Machine-learning estimates, not calculations

Ca(001)–Fe2P-structured Pd2Si(0001) interface; surrogate r2SCAN+rVV10 (remark: this method has passed no lab check, and failed one on pairs that react); work of separation 2.4 J/m^2
CuPd(110)–ZrO2-terminated cubic perovskite-structured BaZrO3(001) interface; surrogate r2SCAN+rVV10 (remark: this method failed a lab check: a work of adhesion's change between two substrates); work of separation 1.4 J/m^2
fcc Au(111) grown on orthorhombic Pd3Te2(110); surrogate r2SCAN+rVV10; work of separation 1.8 J/m^2
cubic Pd3Sn(100) grown on C15 ScNi2(111); surrogate r2SCAN+rVV10; work of separation 4 J/m^2
CrB-type TaB(001) grown on cubic LaS(100); surrogate r2SCAN+rVV10; work of separation 2.5 J/m^2
rhombohedral CaMgC2O6(10-14) grown on rhombohedral BaGeF6(01-12); surrogate r2SCAN+rVV10; work of separation 0.7 J/m^2
Fm-3m Rh(111) on Fm-3m Co2MnSi(111); surrogate r2SCAN+rVV10; work of separation 4.8 J/m^2
fcc Pd(110) grown on cubic HfRu(110); surrogate r2SCAN+rVV10; work of separation 4.6 J/m^2
Fm-3m Cu(100) on Fm-3m Cs2TeCl6(100); surrogate r2SCAN+rVV10 (remark: this method failed a lab check: work of separation); work of separation 0.3 J/m^2
Pm-3m ZrRu(111) on Fm-3m Ca(100); surrogate r2SCAN+rVV10; work of separation 2.7 J/m^2
tetragonal PtS(110) grown on trigonal BaMg2P2(0001); surrogate r2SCAN+rVV10; work of separation 1.9 J/m^2
Immm RbO(001) on R-3m CsICl2(12-32); surrogate r2SCAN+rVV10; work of separation 0.3 J/m^2